Task: estimate the ML-r2SCAN+rVV10 result for amorphous B0.46Ge0.34Si0.13Zn0.07Ox (remark: a learned potential made the glass).
Answer: elastic modulus (E) 38.6 GPa

Q: What does ML-r2SCAN+rVV10 give for amorphous W0.7Al0.13Zr0.11La0.06Ox (remark: a learned potential made the glass)?
A: The elastic modulus (E) is 43.0 GPa.

Task: estimate the ML-r2SCAN+rVV10 result for amorphous Ta0.71B0.15Li0.14Ox (remark: a learned potential made the glass).
Answer: elastic modulus (E) 85 GPa

Q: What does ML-r2SCAN+rVV10 give for amorphous C0.85Hf0.08Si0.07 (2.672 g/cm3) (remark: a learned potential made the glass)?
A: The elastic modulus (E) is 331 GPa.

Q: What does ML-r2SCAN+rVV10 give for amorphous Ca0.8Al0.2Ox (remark: a learned potential made the glass)?
A: The elastic modulus (E) is 77 GPa.

Q: What does ML-r2SCAN+rVV10 give for amorphous silicon zirconium oxynitride (Si0.83Zr0.17O0.743N0.838) (remark: a learned potential made the glass)?
A: The elastic modulus (E) is 155 GPa.

Task: estimate the ML-r2SCAN+rVV10 result for amorphous Al0.83As0.12Ge0.05 (remark: a learned potential made the glass).
Answer: elastic modulus (E) 80 GPa

Q: What does ML-r2SCAN give for amorphous Ge0.56Ti0.44 (remark: a learned potential made the glass; the modulus is about 15% above a fully relaxed glass's)?
A: The elastic modulus (E) is 106 GPa.

Q: What does ML-r2SCAN+rVV10 give for amorphous lutetium calcium oxynitride (Lu0.79Ca0.21O0.727N0.445) (remark: a learned potential made the glass)?
A: The elastic modulus (E) is 105 GPa.

Task: estimate the ML-r2SCAN+rVV10 result for amorphous H44Si36Ta15O5 at 2.040 g/cm³ (remark: a learned potential made the glass).
Answer: elastic modulus (E) 79 GPa

Q: What does ML-r2SCAN+rVV10 give for amorphous Ga0.83Ge0.17Ox (remark: a learned potential made the glass)?
A: The elastic modulus (E) is 108 GPa.

Task: estimate the ML-r2SCAN result for amorphous Zr0.55B0.38Mo0.07 (remark: a learned potential made the glass; the modulus is about 15% above a fully relaxed glass's).
Answer: elastic modulus (E) 138 GPa

Q: What does ML-r2SCAN+rVV10 give for amorphous Hf87Cu13 oxide (remark: a learned potential made the glass)?
A: The elastic modulus (E) is 144 GPa.

Q: What does ML-r2SCAN+rVV10 give for amorphous Si39Zr37Y24 oxynitride with 30% N (remark: a learned potential made the glass)?
A: The elastic modulus (E) is 123 GPa.

Task: estimate the ML-r2SCAN+rVV10 result for amorphous Sn0.93Au0.07 (remark: a learned potential made the glass).
Answer: elastic modulus (E) 44.8 GPa

Task: estimate the ML-r2SCAN+rVV10 result for amorphous Hf68Y16Mg16 oxynitride with 66% N (remark: a learned potential made the glass).
Answer: elastic modulus (E) 147 GPa